Estimates from a network trained on simulations for materials that may not exist (not calculations):

ZrTh₂O₆ in C2/c, #15 by ML-HSE06 -> optical dielectric constant 4.28
Cs₂PaF₆ in Cmc2₁, #36 by ML-HSE06 -> optical dielectric constant 2.23
Bi₂GaTiVO₉ in P3̄1m, #162 by ML-r2SCAN -> optical dielectric constant 7.30
KTlCl4 in R3 by ML-r²SCAN and r²SCAN+rVV10 -> optical dielectric constant 3.04
Ba₃ZnIrO₆ in C2/c, #15 by ML-HSE06 -> optical dielectric constant 4.51
Lu₂HfO₄Se in R3̄m, #166 by ML-r2SCAN -> optical dielectric constant 5.25
BaY₄S₇ in Cm, #8 by ML-r2SCAN -> optical dielectric constant 5.92
B4As3P in Pmm2 by ML-r2SCAN -> ε_elec from r2SCAN 9.2
TlAlO₂ in I4/mcm, #140 by ML-r²SCAN and r²SCAN+rVV10 -> optical dielectric constant 5.09
Hf₃CdMoPbO₁₂ in P2₁2₁2, #18 by ML-r2SCAN -> optical dielectric constant 5.30
beta-copper tetraborate by ML-r2SCAN -> optical dielectric constant 3.54
SrBi₂O₆ in P6₃/mcm, #193 by ML-HSE06 -> optical dielectric constant 3.76
Na₂SrTa₂O₇ in C2/c, #15 by ML-HSE06 -> optical dielectric constant 3.63
LiGaSi in F4̄3m, #216 by ML-HSE06 -> optical dielectric constant 15.8
W2Re2O13 in C2221 by ML-r²SCAN+U and HSE06 -> optical dielectric constant 3.89
La₃Gd₂Zn₂Tc₃O₂₀ in Pm, #6 by ML-HSE06 -> optical dielectric constant 4.93